Within ML-r2SCAN, the Ta(Br) alloy at 500 K is found to have a free energy of segregation to grain boundaries of -1.58 eV.